Surrogate-model predictions

Compound  Space group  Case  Functional  Remark  Result
ordered Hf0.5Zr0.5O2  Pc, No. 7  (F_O–Ca_Zr) defect complex, compositionally ordered alloy  surrogate DFT-HSE06  shallow levels aren't counted  transition level above valence band (+1/-1) 1.04 eV
baddeleyite-type HfO2  -  (P_Hf–La_Hf) defect complex  ML-predicted DFT-HSE06  shallow levels aren't counted  transition level above valence band (+2/+1) 0.28 eV